Surrogate-model predictions

When Hf_Ga-Ag_Ga in gallium mononitride is calculated with ML-HSE06 (remark: shallow levels aren't counted), the E(0/+1) - E_VBM is 0.46 eV.
When Oᵢ-Cu_Ga in gallium monoarsenide is calculated with ML-HSE06 (remark: shallow levels aren't counted), the E(−2/−1) - E_VBM is 0.62 eV.
We ran ML-predicted HSE06 on Liᵢ-Cu_Hf in hafnium zirconate [Pc, no. 7] (an ordered alloy) (remark: shallow levels aren't counted) and found that its E(+1/+2) - E_VBM is 0.4 eV.
When Co on C's site next to a vacancy of C in 4H-SiC [P63mc] is calculated with surrogate HSE06 (remark: shallow levels aren't counted), the E(0/+1) - E_VBM is 1.69 eV.
When Se_O-Li_Ga in monoclinic gallium sesquioxide is calculated with ML-predicted HSE06 (remark: shallow levels aren't counted), the E(0/+2) - E_VBM is 2.07 eV.
When P_O-Li_Hf in monoclinic hafnium(IV) oxide is calculated with ML-HSE06 (remark: shallow levels aren't counted), the E(+2/+4) - E_VBM is 2.16 eV.
We ran ML-HSE06 on N_O-Ca_In in indium gallium zinc oxide [P2/m, no. 10] (an ordered alloy) (remark: shallow levels aren't counted) and found that its E(−2/−1) - E_VBM is 2.74 eV.
We ran estimated HSE06 on In_Si-C_N in sinoite (disilicon dinitride oxide) (remark: shallow levels aren't counted) and found that its E(−2/−1) - E_VBM is 3.77 eV.
We ran estimated HSE06 on Ta_In-Ag_In in bixbyite diindium trioxide [Ia-3, no. 206] (remark: shallow levels aren't counted) and found that its E(+1/+2) - E_VBM is 0.44 eV.
We ran ML-HSE06 on Feᵢ-C_Ge in germanium (remark: shallow levels aren't counted) and found that its E(0/+1) - E_VBM is 0.47 eV.
We ran surrogate HSE06 on Znᵢ-Ga_Zn in zinc monoselenide (remark: shallow levels aren't counted) and found that its E(+1/+3) - E_VBM is 1.26 eV.
We ran ML-estimated HSE06 on Cl on O's site next to Se on O's site in alpha-Al2O3 [R-3c] (remark: shallow levels aren't counted) and found that its E(−1/+1) - E_VBM is 7.6 eV.
When S_Si-P_Si in zinc-blende GeSi (an ordered alloy) is calculated with ML-estimated HSE06 (remark: shallow levels aren't counted), the E(+1/+2) - E_VBM is 0.35 eV.
When Ge_La-Ca_La in hexagonal lanthanum sesquioxide is calculated with estimated HSE06 (remark: shallow levels aren't counted), the E(0/+1) - E_VBM is 0.75 eV.
We ran surrogate HSE06 on Ga on N's site next to interstitial Be in wurtzite AlN [P63mc] (remark: shallow levels aren't counted) and found that its E(−2/0) - E_VBM is 5.06 eV.
We ran surrogate HSE06 on the complex formed by a silicon-on-cerium substitution and a manganese-on-cerium substitution in ceria (CeO$_{2}$) [Fm-3m] (remark: shallow levels aren't counted) and found that its E(+1/+2) - E_VBM is 0.8 eV.
When Ta on Mo's site next to Zr on Mo's site in 2H-MoS2 [P63/mmc] is calculated with ML-estimated HSE06 (remark: shallow levels aren't counted), the E(−2/−1) - E_VBM is 0.2 eV.
We ran ML-predicted HSE06 on S_F-Cl_F in calcium difluoride [Fm-3m, no. 225] (remark: shallow levels aren't counted) and found that its E(+4/+5) - E_VBM is 0.31 eV.
We ran surrogate HSE06 on P_Si-B_Si in zircon (ZrSiO₄) (remark: shallow levels aren't counted) and found that its E(+1/+2) - E_VBM is 0.2 eV.
We ran surrogate HSE06 on Naᵢ-F_O in argutite (germanium(IV) oxide) (remark: shallow levels aren't counted) and found that its E(0/+2) - E_VBM is 3.63 eV.
When Hᵢ-Feᵢ in quartz (silicon(IV) oxide) [P3₂21, no. 154] is calculated with surrogate HSE06 (remark: shallow levels aren't counted), the E(+1/+2) - E_VBM is 2.32 eV.
We ran ML-HSE06 on Mg on Cd's site next to interstitial Be in zinc-blende CdTe [F-43m] (remark: shallow levels aren't counted) and found that its E(0/+2) - E_VBM is 1.48 eV.
We ran estimated HSE06 on Nᵢ-Cuᵢ in elemental silicon (remark: shallow levels aren't counted) and found that its E(+1/+2) - E_VBM is 0.01 eV.
We ran ML-estimated HSE06 on Sn_La-Cd_Al in rhombohedral lanthanum aluminium oxide [R-3c, no. 167] (remark: shallow levels aren't counted) and found that its E(0/+1) - E_VBM is 0.63 eV.
When Oᵢ-La_B in boron nitride [F-43m, no. 216] is calculated with surrogate HSE06 (remark: shallow levels aren't counted), the E(−2/0) - E_VBM is 4.12 eV.
We ran estimated HSE06 on Clᵢ-Ca_Zr in monoclinic zirconium(IV) oxide [P2₁/c, no. 14] (remark: shallow levels aren't counted) and found that its E(−3/−2) - E_VBM is 3.99 eV.
When N_O-Ge_Sr in tetragonal strontium titanium trioxide is calculated with surrogate HSE06 (remark: shallow levels aren't counted), the E(−1/+1) - E_VBM is 2.43 eV.
We ran surrogate HSE06 on Cᵢ-Li_Ga in gallium monophosphide (remark: shallow levels aren't counted) and found that its E(0/+1) - E_VBM is 0.3 eV.
We ran ML-HSE06 on F on O's site next to interstitial C in alpha-SnO [P4/nmm] (remark: shallow levels aren't counted) and found that its E(+1/+3) - E_VBM is 0.18 eV.
We ran surrogate HSE06 on Nb_Sc-N_O in cubic scandium sesquioxide [Ia-3, no. 206] (remark: shallow levels aren't counted) and found that its E(+3/+4) - E_VBM is 1.12 eV.
When Clᵢ-N_O in cassiterite (tin(IV) oxide) is calculated with ML-estimated HSE06 (remark: shallow levels aren't counted), the E(+2/+4) - E_VBM is 0.37 eV.
We ran surrogate HSE06 on Ge on Mg's site next to a vacancy of O in MgO [Fm-3m] (remark: shallow levels aren't counted) and found that its E(+3/+4) - E_VBM is 1.57 eV.